Surrogate-model predictions

We ran ML-r2SCAN+rVV10 on Cmcm NiB(010) on P6/mmm TiB2(0001) and found that its work of interfacial separation is 5.17 J m-2.

When I4/mcm Hf2Si(001) on F-43m YNiBi(100) is calculated with ML-r2SCAN+rVV10 (remark: this method failed a lab check: work of separation), the work of interfacial separation is 2.87 J m-2.

We ran ML-r2SCAN+rVV10 on SrTe(100) (Fm-3m) grown on KI(110) (Fm-3m) and found that its work of interfacial separation is 0.26 J m-2.

When Ga2AsP(112) (P-4m2) [zincblende (110)] grown on OsAl2(101) (I4/mmm) is calculated with ML-r2SCAN+rVV10, the work of interfacial separation is 1.97 J m-2.

When NbTe4(100) (P4/mcc) grown on ThO2(111) (Fm-3m) is calculated with ML-r2SCAN+rVV10 (remark: this method failed a lab check: work of separation), the work of interfacial separation is 0.51 J m-2.

When Fm-3m ScSb(100) on P42/m PdS(001) is calculated with ML-r2SCAN+rVV10 (remark: this method failed a lab check: work of separation), the work of interfacial separation is 1.67 J m-2.

We ran ML-r2SCAN+rVV10 on Pm-3m LuPd(110) on I-42d SiO2(001) (remark: this method failed a lab check: work of separation) and found that its work of interfacial separation is 2.76 J m-2.

We ran ML-r2SCAN+rVV10 on NdAlO3(10-14) (R-3c) grown on GaO2H(100) (Pnma) and found that its work of interfacial separation is 1.6 J m-2.

When TiSe2(0001) (P-3m1) grown on Ir2Si(001) (Pnma) is calculated with ML-r2SCAN+rVV10, the work of interfacial separation is 1.03 J m-2.

We ran ML-r2SCAN+rVV10 on ZrTe2(0001) (P-3m1) grown on Ag3AsS3(11-20) (R3c) (remark: this method failed a lab check: work of separation) and found that its work of interfacial separation is 0.35 J m-2.

We ran ML-r2SCAN+rVV10 on PtCoO2(0001) (R-3m) grown on SiO2(10-10) (P3221) (remark: this method failed a lab check: work of separation) and found that its work of interfacial separation is 3.88 J m-2.

We ran ML-r2SCAN+rVV10 on P21/c Pd7Se2(10-1) on I-4 ZnAl2Se4(100) (remark: this method failed a lab check: work of separation) and found that its work of interfacial separation is 1.23 J m-2.